Surrogate-model predictions

| crystal | space group | system | method | remark | result |
|---|---|---|---|---|---|
| silicon-I | - | substitutional N atom paired with a native Si interstitial | ML-estimated HSE06 | shallow levels aren't counted | transition level above valence band (+1/-1) 0.66 eV |
| h-BN | P63/mmc | Hf on B's site next to Mn on B's site | surrogate HSE06 | - | binding energy (positive if they attract) (Hf_B(+1) + Mn_B(0) → Hf_B–Mn_B(+1)) 0.81 eV |
| SiC | P63mc | As migration by the vacancy mechanism, 4H, on C's site, paired with a vacancy of C, charge 0 | surrogate r²SCAN | - | migration barrier 4.3 eV |
| monoclinic HfO2 | P21/c | Se on O's site next to interstitial N | surrogate HSE06 | - | binding energy (positive if they attract) (Se_O(0) + N_i(+1) → Se_O–N_i(+1)) 0.77 eV |
| wurtzite aluminum nitride | #186 | Zr-on-Al substitution paired with a C interstitial | surrogate HSE06 | shallow levels aren't counted | transition level below conduction band (+1/0) 2.8 eV |
| θ-alumina | - | Be-on-Al substitution paired with a Hf-on-Al substitution | ML-estimated HSE06 | - | binding energy (positive if they attract) (Fermi level at mid-gap) 0.73 eV |
| monoclinic zirconia | #14 | N-on-O substitution paired with a native Zr interstitial | ML-predicted HSE06 | - | binding energy (positive if they attract) (between neutral defects) 3.65 eV |
| bixbyite In2O3 | Ia-3 | Al on In's site next to interstitial N | estimated HSE06 | shallow levels aren't counted | transition level above valence band (+3/+2) 0.5 eV |
| C | Fd-3m | Sn on C's site next to interstitial Fe | estimated HSE06 | - | binding energy (positive if they attract) (Fermi level at the conduction band's bottom) 1.16 eV |
| quartz (silica) | #154 | C-on-O substitution paired with a Sc-on-Si substitution | estimated HSE06 | - | binding energy (positive if they attract) (C_O(-2) + Sc_Si(-1) → C_O–Sc_Si(-3)) -1.32 eV |
| wurtzite gallium nitride | - | Ca-on-Ga substitution paired with an Y-on-Ga substitution | ML-predicted HSE06 | shallow levels aren't counted | transition level above valence band (0/-1) 0.55 eV |